Formula & Theory & Remark & Conduction band offset of the insulator with respect to the semiconductor [eV] \\
\hline
amorphous LaYO3 on InP & ML-r2SCAN with hybrid band edges & a learned potential made the glass; this method failed a lab check & 2.46 \\
amorphous Ta0.8Sc0.2O2.3 on monolayer MoSe2 & ML-r2SCAN with hybrid band edges & a learned potential made the glass; this method failed a lab check & 0.92 \\
Hf₀.₆Lu₀.₄O₁.₃₁N₀.₃₃/single-layer MoSe₂ insulator-semiconductor interface & ML-r2SCAN with hybrid band edges & a learned potential made the glass; this method failed a lab check & 2.22 \\
VTaO₅/Si insulator-semiconductor interface & ML-r2SCAN with hybrid band edges, after melting in r2SCAN & this method failed a lab check & 0.24 \\
La₀.₉Al₀.₁O₀.₉₁N₀.₃₉/4H-SiC insulator-semiconductor interface & ML-r2SCAN with hybrid band edges & a learned potential made the glass; this method failed a lab check & -0.28 \\
Ti₀.₉B₀.₁O₁.₁₉As₀.₅₁/GaN insulator-semiconductor interface & ML-r2SCAN with hybrid band edges & a learned potential made the glass; this method failed a lab check & 0.56 \\
Al₀.₈Sn₀.₂O₁.₆/single-layer MoTe₂ insulator-semiconductor interface & ML-r2SCAN with hybrid band edges & a learned potential made the glass; this method failed a lab check & 0.29 \\
Y₀.₇Ca₀.₃O₁.₃₅/4H-SiC insulator-semiconductor interface & ML-r2SCAN with hybrid band edges & a learned potential made the glass; this method failed a lab check & -0.27 \\
Zn₀.₇Er₀.₃O₀.₈₄N₀.₂₁/4H-SiC insulator-semiconductor interface & ML-r2SCAN with hybrid band edges & a learned potential made the glass; this method failed a lab check; 4f levels left out & -1.39 \\
amorphous Be0.9Ti0.1O1.1 on GaN & ML-r2SCAN with hybrid band edges & a learned potential made the glass; this method failed a lab check & 2.03 \\
amorphous N0.8Ta0.2O2.1 on 4H-SiC & ML-r2SCAN with hybrid band edges & a learned potential made the glass; this method failed a lab check & 1.40 \\
Pr₀.₉Si₀.₁O₁.₁₃N₀.₂₈/GaAs insulator-semiconductor interface & ML-r2SCAN with hybrid band edges & a learned potential made the glass; this method failed a lab check; 4f levels left out & 1.45 \\
B₀.₅Si₀.₅O₀.₃₉N₀.₉₁/GaN insulator-semiconductor interface & ML-r2SCAN with hybrid band edges & a learned potential made the glass; this method failed a lab check & 3.18 \\
Hf₀.₈Mg₀.₂O₁.₈/GaAs insulator-semiconductor interface & ML-r2SCAN with hybrid band edges & a learned potential made the glass; this method failed a lab check & 2.16 \\
Hf₀.₉Ga₀.₁O₁.₉₅/GaN insulator-semiconductor interface & ML-r2SCAN with hybrid band edges & a learned potential made the glass; this method failed a lab check & 1.82 \\
amorphous Y0.8Ta0.2O1.7 on Ge & ML-r2SCAN with hybrid band edges & a learned potential made the glass; this method failed a lab check & 2.52 \\